Estimated by a model fitted to DFT

P63/mmc Cr2AlC(0001) on Pm-3m KNiF3(100) by surrogate r2SCAN+rVV10 (remark: this method failed a lab check: work of separation) => work of separation per unit area 1 J/m^2
cubic gallium antimonide (110) with a cubic silver(110) overlayer by surrogate r2SCAN+rVV10 (remark: this method failed a lab check: work of separation) => work of separation per unit area 1.1 J/m^2